formula, space group, method, net magnetization [μB/atom]
ordered Sr0.5Ca0.5Sn3, #166, ML-r2SCAN, 0.000